Surrogate-model predictions for possibly hypothetical materials:

ML-r²SCAN+U run on NaAlW3O8 (Cccm) (remark: without LO-TO splitting) finished: highest Γ-point phonon frequency = 867 cm⁻¹
ML-r²SCAN+rVV10 with HSE06 band edges run on monolayer PtSe2 on TaSe2 (remark: this method failed a lab check) finished: n-type Schottky barrier height = 1.29 eV
ML-r2SCAN meta-GGA run on magnesium dimolybdate (No. 1) finished: electron band mass = 3.5 m_0
ML-r²SCAN+U and HSE06 run on Cu₂NiO₁₀V₂Zn (No. 33) finished: static relative permittivity = 11.9